Estimated by a model fitted to DFT

## rock-salt PaN(100) on a cubic BAs(100) substrate
estimated r2SCAN+rVV10 results
remark: this method failed a lab check: work of separation
interfacial work of separation: 3.09 J/m^2

## P63/mmc MnBi(10-10) on Fm-3m Ag(110)
estimated r2SCAN+rVV10 results
interfacial work of separation: 1.42 J/m^2